Note: every value here is a machine-learned estimate of the named method's result; none was calculated or measured. Some random noise has been added.

ML-predicted r2SCAN+rVV10 puts the work of separation for the Sb(0001)/B-terminated ZrB2(0001) junction incorporating 4.8 atoms/nm² of C (remark: this method has passed no lab check, and failed one on pairs that react) at about 0.3 J/m2.
Modelling the Au(111)/ReO3(110) interface after the addition of 5.1e14 S atoms per square centimetre (remark: not checked against measurements) with ML-predicted r2SCAN, one finds that the separation energy per unit area (after relaxation, impurity kept on the side that minimizes the energy) is about 0.01 J/m2.
ML-predicted r2SCAN relaxed work of separation (impurity left on the energetically preferred surface) for the interface between Au(111) and MoB(112) containing H at a dose of 1.0e15 cm^-2 (remark: not checked against measurements): 0.9 J/m2.
The ML-predicted r2SCAN+rVV10 prediction for the work of separation of the Pt(001)/Li2O(110) stack with O at 12.5 atoms per nm² between the layers (remark: this method failed a lab check: a work of adhesion's change between two substrates) is about 1.68 J/m2.
